Machine-learning estimates, not calculations

formula & space group & case & functional & result \\
\hline
CaF2 & Fm-3m & +2 state of Nb in interstitial configuration, fluorite-type & ML-estimated r2SCAN & migration barrier 2.05 eV \\
bixbyite In2O3 & - & nearest-neighbour configuration of one F atom in an interstitial position and C at an interstitial site & estimated HSE06 & binding energy for C_i(+2) + F_i(-1) → C_i–F_i(+1) 1.22 eV \\